Properties predicted by machine learning for possibly hypothetical materials

## ZnP2S6 (C2/c), Al on Zn's site, in the growth that favours it most
ML-r2SCAN with HSE06 band edges results
remark: further charges may be stable
energy of defect formation with the Fermi level at the gap centre: 0.94 eV